{"compound": "rhombohedral Fe3Cr2ZrLa", "space_group": "R-3m", "method": "ML-r²SCAN", "ratio of bulk to shear moduli (K/G)": 2.09}
{"compound": "MnIrMo", "space_group": "Fmm2", "method": "ML-r²SCAN", "Im(ε) at 633 nm": 35.5}
{"compound": "cubic gallium arsenide (110)/tetragonal copper gallium sulfide (110) stack", "method": "ML-r2SCAN+rVV10", "interfacial dipole energy [eV]": -0.25}
{"compound": "tetragonal Zr3Ge2", "space_group": "P4/mbm", "method": "ML-r²SCAN", "lowest plasmon excitation energy [eV]": 17.7}
{"compound": "monoclinic MnTlGa2Zr2Li2", "space_group": "P21", "method": "ML-r2SCAN+rVV10", "atomic volume [Å³ per atom]": 17.2}
{"compound": "tetragonal RuCaSc4", "space_group": "P4/mmm", "method": "ML-r²SCAN", "current spin polarisation P [%]": 4}
{"compound": "BaSn2MgTe4", "space_group": "Cmcm", "method": "ML-r2SCAN + spin-orbit coupling", "spin splitting ΔE_VB [meV]": 0.00}
{"compound": "monoclinic EuSeO3F", "space_group": "C2", "method": "ML-r²SCAN", "magnetization [T]": 0.783}